# Approximate values from a learned model for materials that may not exist (not simulated directly)

K4UO2(PO4)2 [P42/nmc] / ML-r2SCAN meta-GGA / zero-point energy (ZPE) 70 meV atom⁻¹
OH<sub>4</sub>B<sub>3</sub>H<sub>8</sub> [Cmcm, #63] / ML-r2SCAN+rVV10 shifted to the HSE06 gap / index of refraction n for 589 nm light 1.6
Eu<sub>3</sub>Ag<sub>3</sub>AsP<sub>2</sub> [P6<sub>3</sub>/mmc, #194] / ML-r2SCAN meta-GGA / real part of the dielectric function at 633 nm 14
Ag<sub>2</sub>HfAs<sub>2</sub>O<sub>6</sub> [C2/m, #12] / ML-r2SCAN meta-GGA / phonon band centre 303 cm⁻¹
K<sub>4</sub>Na<sub>2</sub>BiP (potassium sodium bismuth phosphide) [P-6m2, #187] / ML-r2SCAN+rVV10 / elastic modulus 24 GPa
Pb<sub>2</sub>NiOsO<sub>6</sub> (lead nickel osmium oxide) [I4/mmm, #139] / ML-r2SCAN meta-GGA / T<sub>CW</sub> -295 K
Ir-Pd-Ru-Pt compound Ir<sub>12</sub>PdRu<sub>10</sub>Pt [Immm, #71] / ML-r2SCAN meta-GGA / cohesive energy per atom with spin-orbit coupling (SOC) 6.1 eV per atom
RbAuH4 [C2/c] / ML-r2SCAN meta-GGA / estimated lowest direct bandgap including spin-orbit interaction 4.0 eV
HgPS2Br [C2/m] / ML-r2SCAN meta-GGA / index of refraction 2.5
Mn<sub>9</sub>SnGeO<sub>26</sub> [P-1, #2] / ML-HSE06, on the structure from r2SCAN+U, of the electrons alone, at long wavelengths / birefringence δ 0.65
CuNiVO<sub>4</sub> (copper nickel vanadium oxide) [Cmcm, #63] / ML-r2SCAN+U / site magnetic moment (max.) 1.7 μ_B
Mg-Sc-Fe compound MgScFe<sub>4</sub> [Fd-3m, #227] / ML-r2SCAN meta-GGA / product of resistivity and mean free path 13 ×10⁻¹⁶ Ω m²
Ga<sub>2</sub>PRu<sub>3</sub>O<sub>12</sub> [Cmmm, #65] / ML-r2SCAN meta-GGA / density 6.1 g/cm³
Sc<sub>4</sub>Bi<sub>2</sub>SbAs [P2/m, #10] / ML-r2SCAN+rVV10 / reflectance at 650 nm 43 %
Mn-Ni-Ga compound MnNi<sub>6</sub>Ga<sub>5</sub> [Cmmm, #65] / ML-r2SCAN meta-GGA / ρλ product along the best axis 9 ×10⁻¹⁶ Ω m²
Y-Co-Al compound Y<sub>3</sub>CoAl<sub>3</sub> [Im-3m, #229] / ML-r2SCAN meta-GGA / slope of ln(magnetic moment) vs. ln(volume) 3.1
Fe<sub>2</sub>NbV<sub>3</sub>(TeO<sub>4</sub>)<sub>6</sub> [P1, #1] / ML-r2SCAN+U / slope of ln(magnetic moment) vs. ln(volume) 0.0
Y-Fe-Cu-Ga compound Y<sub>2</sub>Fe<sub>3</sub>CuGa<sub>4</sub> [P-4m2, #115] / ML-r2SCAN meta-GGA (remark: probably metallic, and in good metals electrons carry most of the heat) / glass limit of κ<sub>lat</sub> 0.78 W/m-K
YRh(TeO<sub>3</sub>)<sub>3</sub> [P2<sub>1</sub>2<sub>1</sub>2<sub>1</sub>, #19] / ML-r2SCAN shifted to the HSE06 gap / n (E ∥ c, λ = 589 nm) 2.2
GaTeCl [Pnnm, #58] / ML-r2SCAN meta-GGA / E<sub>g</sub> (r2SCAN, no SOC) 2.6 eV
Pt-In compound Pt<sub>4</sub>In [I4/m, #87] / ML-r2SCAN+rVV10 / volume per atom 16 Å³/atom
Pt<sub>3</sub>As<sub>2</sub> (platinum arsenide) [P-3m1, #164] / ML-r2SCAN meta-GGA / bare conduction-electron plasma energy E<sub>p</sub> 5.5 eV
Ca<sub>4</sub>OS<sub>3</sub> [Pmm2, #25] / ML-r2SCAN+rVV10 / CB1–CB2 separation 0.5 eV
Li10N3Br [P-6m2] / ML-r2SCANh / volume per atom 12 Å³/atom